Within ML-HSE06, orthorhombic SrIn2P2 (C222) is found to have a predicted E_g^dir of 1.2 eV.